Properties predicted by machine learning for materials that may not exist (not first-principles results):

Calculations on the junction between Y$_x$Bi$_{1-x}$ScO$_3$ (x = 0.5) and SrSnO$_3$, strained to KTaO$_3$ (001) with an ML model of a dielectric-dependent hybrid+SOC (remark: this method failed a lab check) yield a conduction-band edge of SrSnO$_3$ above that of Y$_{0.5}$Bi$_{0.5}$ScO$_3$ of -1.35 eV.
Calculations on the junction between BiScO$_3$ and SrHfO$_3$, strained to KNbO$_3$ (001) with an ML model of a dielectric-dependent hybrid+SOC (remark: this method failed a lab check) yield a conduction-band edge of SrHfO$_3$ above that of BiScO$_3$ of 1.55 eV.
Calculations on LaAlO3/NaSbO3 on NdScO3(001) with an ML model of a dielectric-dependent hybrid+SOC (remark: this method failed a lab check) yield a conduction-band edge of NaSbO$_3$ above that of LaAlO$_3$ of -2.94 eV.
Calculations on the junction between PbTiO$_3$ and PbZr$_x$Ti$_{1-x}$O$_3$ (x = 0.5), strained to LaGa$_{0.5}$Y$_{0.5}$O$_3$ (001) with an ML model of a dielectric-dependent hybrid+SOC (remark: this method failed a lab check) yield a conduction-band edge of PbZr$_{0.5}$Ti$_{0.5}$O$_3$ above that of PbTiO$_3$ of 0.71 eV.
With an ML model of a dielectric-dependent hybrid+SOC, we obtain for the BiSc0.25Al0.75O3/sodium antimonate interface, coherently strained to (001)-oriented LaAl0.5Ga0.5O3 (remark: this method failed a lab check) a conduction-band edge of NaSbO$_3$ above that of BiAl$_{0.75}$Sc$_{0.25}$O$_3$ of -1.13 eV.
With an ML model of a dielectric-dependent hybrid+SOC, we obtain for the junction between β-Al$_{1.25}$In$_{0.25}$Ga$_{0.5}$O$_3$ and β-AlIn$_x$Ga$_{1-x}$O$_3$ (x = 0.25), strained to β-Ga$_2$O$_3$ (001) (remark: this method failed a lab check) a conduction-band edge of β-AlIn$_{0.25}$Ga$_{0.75}$O$_3$ above that of β-Al$_{1.25}$In$_{0.25}$Ga$_{0.5}$O$_3$ of -0.12 eV.
With an ML model of a dielectric-dependent hybrid+SOC, we obtain for BaHf0.5Ge0.5O3/LaAl0.5Sc0.5O3 on Ba0.5Pb0.5Sn0.5Ti0.5O3(001) (remark: this method failed a lab check) a conduction-band edge of LaAl$_{0.5}$Sc$_{0.5}$O$_3$ above that of BaHf$_{0.5}$Ge$_{0.5}$O$_3$ of 0.13 eV.
Calculations on LaAl0.25Lu0.75O3/NaSbO3 on KNbO3(001) with an ML model of a dielectric-dependent hybrid+SOC (remark: this method failed a lab check) yield a conduction-band edge of NaSbO$_3$ above that of LaAl$_{0.25}$Lu$_{0.75}$O$_3$ of -4.04 eV.
Calculations on the junction between NaTa$_x$Sb$_{1-x}$O$_3$ (x = 0.25) and LaGaO$_3$, strained to SrTiO$_3$ (001) with an ML model of a dielectric-dependent hybrid+SOC (remark: this method failed a lab check) yield a conduction-band edge of LaGaO$_3$ above that of NaTa$_{0.25}$Sb$_{0.75}$O$_3$ of 2.07 eV.
Calculations on the junction between KTa$_x$Nb$_{1-x}$O$_3$ (x = 0.5) and PbHfO$_3$, strained to PbZrO$_3$ (001) with an ML model of a dielectric-dependent hybrid+SOC (remark: this method failed a lab check) yield a conduction-band edge of PbHfO$_3$ above that of KTa$_{0.5}$Nb$_{0.5}$O$_3$ of 0.90 eV.
Calculations on the junction between K$_x$Na$_{1-x}$NbO$_3$ (x = 0.5) and SrTiO$_3$, strained to LSAT (001) with an ML model of a dielectric-dependent hybrid+SOC (remark: this method failed a lab check) yield a conduction-band edge of SrTiO$_3$ above that of K$_{0.5}$Na$_{0.5}$NbO$_3$ of 0.61 eV.
With an ML model of a dielectric-dependent hybrid+SOC, we obtain for the junction between BiGaO$_3$ and CaSn$_x$Ge$_{1-x}$O$_3$ (x = 0.75), strained to AgTaO$_3$ (001) (remark: this method failed a lab check) a conduction-band edge of CaSn$_{0.75}$Ge$_{0.25}$O$_3$ above that of BiGaO$_3$ of 0.01 eV.
With an ML model of a dielectric-dependent hybrid+SOC, we obtain for β-Al0.75In0.5Ga0.75O3/β-Al0.5Ga1.5O3 on β-Al0.25Ga1.75O3(−201) (remark: this method failed a lab check) a conduction-band edge of β-Al$_{0.5}$Ga$_{1.5}$O$_3$ above that of β-Al$_{0.75}$In$_{0.5}$Ga$_{0.75}$O$_3$ of 0.19 eV.
With an ML model of a dielectric-dependent hybrid+SOC, we obtain for the junction between β-Al$_{1.25}$In$_{0.25}$Ga$_{0.5}$O$_3$ and β-(In$_x$Ga$_{1-x}$)$_2$O$_3$ (x = 0.125), strained to β-Al$_{1.25}$In$_{0.5}$Ga$_{0.25}$O$_3$ (001) (remark: this method failed a lab check) a conduction-band edge of β-In$_{0.25}$Ga$_{1.75}$O$_3$ above that of β-Al$_{1.25}$In$_{0.25}$Ga$_{0.5}$O$_3$ of -0.79 eV.
With an ML model of a dielectric-dependent hybrid+SOC, we obtain for BaZr0.75Sn0.25O3/Ba0.5Sr0.5HfO3 on BaZr0.75Sn0.25O3(001) (remark: this method failed a lab check) a conduction-band edge of Ba$_{0.5}$Sr$_{0.5}$HfO$_3$ above that of BaZr$_{0.75}$Sn$_{0.25}$O$_3$ of 0.35 eV.
Calculations on the junction between PbTiO$_3$ and BiYO$_3$, strained to La$_{0.5}$Y$_{0.5}$ScO$_3$ (001) with an ML model of a dielectric-dependent hybrid+SOC (remark: this method failed a lab check) yield a conduction-band edge of BiYO$_3$ above that of PbTiO$_3$ of 1.37 eV.